Ba2ScGaSe5 (space group Cmc2_1); ML-DFT-r2SCAN; elastic shear modulus 21.9 GPa
glassy (La$_2$O$_3$)$_{0.424}$(SiO$_2$)$_{0.305}$(Al$_2$O$_3$)$_{0.153}$(Ta$_2$O$_5$)$_{0.119}$; an ML model of a learned potential; volumetric mass density 5.51 g/cm3
film of monoclinic TiS$_3$(001) on post-perovskite CaPtO$_3$(001); ML-r²SCAN+rVV10 (remark: this method failed a lab check); separation work 0.63 J/m2
Hf$_3$B$_2$Te (space group P6$_3$/mmc, #194); ML-DFT-r2SCAN; elastic shear modulus 100 GPa
Sr$_2$ScSbO$_6$ (space group P2$_1$/c, #14), substitutional N on the Sb site; ML-DFT-HSE06 (remark: further charges may be stable); acceptor ionization energy (0/-) 2.56 eV
V$_2$SrCl$_3$ (space group C2/m, #12); ML-r²SCAN+U+rVV10; estimated band gap E$_g$ 0.65 eV
film of rhombohedral MgAl$_2$Se$_4$(0001) on cubic GeTe(100); ML-r²SCAN+rVV10 (remark: this method failed a lab check); separation work 0.28 J/m2
KLi6PuV3N3O20 (space group P-1); ML-r²SCAN+U; formation energy -1.98 eV per atom
monolayer MoSSe (S side down) on ZrSiS; ML-r²SCAN+rVV10 with HSE06 band edges (remark: this method failed a lab check); φ$_{Bn}$ 0.55 eV
Hf$_3$Si$_2$ deposited on GaAs(100); ML-DFT-r2SCAN; interface energy E$_{int}$ 0.52 J/m2
film of cubic TbHg(110) on hexagonal LiO(10-10); ML-r²SCAN+rVV10 (remark: this method failed a lab check); separation work 4.86 J/m2
Fe2Pd3Pt4 (space group C2/m), (31-2) surface; ML-DFT-r2SCAN; WF 5.12 eV